ML-r²SCAN predicts that KScSe2 (R-3m) has an effective hole mass of 0.6 mₑ.